Machine-learning estimates, not calculations

Formula & Functional & Remark & W$_{sep}$ [J m-2] \\
\hline
tantalum hemicarbide (10$\bar{1}$0) [P$\bar{3}$m1] deposited on beryllium silicon nitride (010) [Pna2$_{1}$] & ML-estimated r2SCAN+rVV10 & this method failed a lab check: work of separation & 3.38 \\
SrPd$_{2}$ (111) [Fd$\bar{3}$m] deposited on HfMo$_{2}$ (111) [Fd$\bar{3}$m] & ML-estimated r2SCAN+rVV10 & - & 3.94 \\
NbPd$_{3}$ (101) [I4/mmm] deposited on disilicon dinitride oxide (110) [Cmc2$_{1}$] & ML-estimated r2SCAN+rVV10 & this method failed a lab check: work of separation & 3.14 \\
Fm-3m PtIn2(110) on P-62m Pd2Si(0001) & ML-estimated r2SCAN+rVV10 & - & 2.37 \\
F-43m CdS(110) on Fm-3m Rb2PbCl6(110) & ML-estimated r2SCAN+rVV10 & - & 0.22 \\
LuRh$_{2}$ (111) [Fd$\bar{3}$m] deposited on YCu$_{5}$ (0001) [P6/mmm] & ML-estimated r2SCAN+rVV10 & - & 4.43 \\
LaNi$_{2}$ (100) [Fd$\bar{3}$m] deposited on dititanium oxide (0001) [P$\bar{3}$m1] & ML-estimated r2SCAN+rVV10 & - & 3.74 \\
CaAg (010) [Cmcm] deposited on yttrium tetraboride (100) [P4/mbm] & ML-estimated r2SCAN+rVV10 & - & 1.94 \\
TiRe (110) [Pm$\bar{3}$m] deposited on molybdenum monoboride (001) [I4$_{1}$/amd] & ML-estimated r2SCAN+rVV10 & - & 5.88 \\
Al-terminated titanium aluminum carbide 312 (0001) with a cerium (111) overlayer & ML-estimated r2SCAN+rVV10 & this method has passed no lab check, and failed one on pairs that react & 2.69 \\
manganese phosphorus trisulfide (001) [C2/m] deposited on calcium fluoride (111) [Fm$\bar{3}$m] & ML-estimated r2SCAN+rVV10 & - & 0.25 \\
silver subfluoride (10$\bar{1}$0) [P$\bar{3}$m1] deposited on digallium pentatelluride (121) [I4/m] & ML-estimated r2SCAN+rVV10 & this method failed a lab check: work of separation & 0.99 \\
Fm-3m CaO(100) on Cmc21 Bi2GeO5(100) & ML-estimated r2SCAN+rVV10 & - & 1.16 \\
ScPt$_{3}$ (110) [Pm$\bar{3}$m] deposited on Zr$_{5}$Al$_{3}$C (10$\bar{1}$0) [P6$_{3}$/mcm] & ML-estimated r2SCAN+rVV10 & - & 4.77 \\
lead fluoride (110) [Fm$\bar{3}$m] deposited on praseodymium oxychloride (001) [P4/nmm] & ML-estimated r2SCAN+rVV10 & - & 0.44 \\
Ni$_{3}$Ge (111) [Pm$\bar{3}$m] deposited on rubidium selenide (111) [Fm$\bar{3}$m] & ML-estimated r2SCAN+rVV10 & this method failed a lab check: work of separation & 0.45 \\
CaAg (010) [Cmcm] deposited on zinc (0001) [P6$_{3}$/mmc] & ML-estimated r2SCAN+rVV10 & - & 1.54 \\
Ir$_{3}$Si (001) [I4/mcm] deposited on zinc sulfide (110) [F$\bar{4}$3m] & ML-estimated r2SCAN+rVV10 & this method failed a lab check: work of separation & 1.8 \\
niobium nitride (10$\bar{1}$2) [P$\bar{6}$m2] deposited on dinickel silicide (001) [Pnma] & ML-estimated r2SCAN+rVV10 & - & 4.14 \\
R-3m PdCoO2(01-12) on Im-3m Mo(110) & ML-estimated r2SCAN+rVV10 & - & 3.81 \\
platinum silicide (101) [Pnma] deposited on sodium yttrium sulfide (0001) [R$\bar{3}$m] & ML-estimated r2SCAN+rVV10 & this method failed a lab check: work of separation & 0.68 \\
carbon (0001) [P6$_{3}$/mmc] deposited on Y$_{2}$BiO$_{2}$ (001) [I4/mmm] & ML-estimated r2SCAN+rVV10 & - & 1.29 \\
Zr$_{2}$Se (010) [Pnnm] deposited on Nb$_{3}$Au (111) [Pm$\bar{3}$n] & ML-estimated r2SCAN+rVV10 & - & 3.33 \\
molybdenum disilicide (110) with an iridium (111) overlayer & ML-estimated r2SCAN+rVV10 & this method has passed no lab check, and failed one on pairs that react & 4.63 \\